# Learned estimates of DFT results for possibly hypothetical materials (not first-principles results)

1. NiIrZn (space group P6̄2m, no. 189): ML-r2SCAN reflectivity for light of wavelength 450 nm 58.8 %
2. LaPtLi₂ (space group Cmcm, no. 63): ML-r2SCAN reflectivity for light of wavelength 450 nm 42.8 %
3. Ti₂ZnFe₁₆Pd (space group P4mm, no. 99): ML-r2SCAN reflectivity for light of wavelength 450 nm 53.5 %
4. Nb₁₄WTa (space group P4/mmm, no. 123): ML-r2SCAN reflectivity for light of wavelength 450 nm 56.3 %
5. La₃IrPdAuZn₃ (space group P6̄, no. 174): ML-r2SCAN reflectivity for light of wavelength 450 nm 48.7 %
6. CaLa₆Zn₂ (space group C2/m, no. 12): ML-r2SCAN reflectivity for light of wavelength 450 nm 66.6 %
7. NbPtGa (space group P-6m2): ML-r2SCAN reflectivity for light of wavelength 450 nm 53.0 %
8. LuFe₆Co₄Si₂ (space group Immm, no. 71): ML-r2SCAN reflectivity for light of wavelength 450 nm 53.3 %
9. LaSc₂SbRh (space group I4̄2m, no. 121): ML-r2SCAN reflectivity for light of wavelength 450 nm 42.9 %
10. Cu₅Sb (space group C2/m, no. 12): ML-r2SCAN reflectivity for light of wavelength 450 nm 56.9 %
11. Na₃Ni₄S₄ (space group Pbam, no. 55): ML-r2SCAN reflectivity for light of wavelength 450 nm 27.2 %
12. Ta₂MoHg (space group P4/nmm, no. 129): ML-r2SCAN reflectivity for light of wavelength 450 nm 55.0 %
13. Mg₃Ir₂CuIn₃ (space group P6̄2m, no. 189): ML-r2SCAN reflectivity for light of wavelength 450 nm 51.1 %
14. TaVC (space group P3m1, no. 156): ML-r2SCAN reflectivity for light of wavelength 450 nm 51.3 %
15. Mg4TaLu3C8 (space group R-3m): ML-r2SCAN reflectivity for light of wavelength 450 nm 28.2 %
16. HfFe6Ag2Pd7 (space group C2221): ML-r2SCAN reflectivity for light of wavelength 450 nm 54.7 %